Read every value below as a machine-learned estimate of what the stated method would give, not as a calculation or measurement. Some random noise has been added.

For reference, the ML-estimated r2SCAN dopant segregation energy (positive if the dopant prefers the semiconductor interior to every interface site) for the ScNiGa2/Si(001) heterointerface hosting a single H interstitial (remark: an idealized interface) is -1.3 eV.
In the ML-estimated r2SCAN description of the Au interstitial at the interface that Si(110) forms with Ni3Ge (remark: an idealized interface), the minimum segregation energy (interface minus semiconductor interior, at the most favourable site) is -2.47 eV.
Here the interface segregation energy (referenced to the dopant inside the semiconductor, negative if the best interface site attracts it) for the As_Si substitutional defect at the Si(110) face beneath a layer of NiGe (MnP type) (remark: an idealized interface) is given by ML-estimated r2SCAN as -0.7 eV.
Turning to the Zn_Si substitutional defect where amorphous Al0.6Nd0.4O1.5 meets Si(001) (remark: an idealized interface; a learned potential made the glass), the ML-estimated r2SCAN segregation energy per dopant atom amounts to about -0.14 eV.
The ML-estimated r2SCAN data give the interfacial segregation energy (energy at the preferred interface site, taking the semiconductor interior as zero) for As occupying one Si site located at the Si(110)/Pt7Cu boundary (remark: an idealized interface) as about -1.0 eV.
The ML-estimated r2SCAN result for the segregation energy (dopant energy at the best interface site minus that inside the semiconductor) of one N atom in place of a host Si atom at the interface between HfMo2 (relaxed from COD 1522747) and Si(110) (remark: an idealized interface) is -3.0 eV.
Our ML-estimated r2SCAN estimate of the best-site segregation energy for the LaIr2/SiGe(001) heterointerface hosting the Pd interstitial (remark: an idealized interface) is -1.7 eV.
